orthorhombic Ca2GeS4 in Pnma, orthorhombic was studied in ML-r²SCAN, where its compression modulus equals 45.3 GPa.
TiCl2 in P-3m1 was studied in ML-HSE, where its clamped-ion dielectric permittivity ε(∞) equals 3.43.
Within ML-r²SCAN, monoclinic ZrZn2Rb2Se4S in C2/m, monoclinic is found to have a predicted band-gap energy of 0.72 eV.
Sr2GeSe4 (100) (Ama2) grown on CaWO4 (001) (I41/a) was studied in ML-r2SCAN+rVV10 (remark: this method failed a lab check), where its work per unit area to separate the interface into two free surfaces equals 0.50 J/m².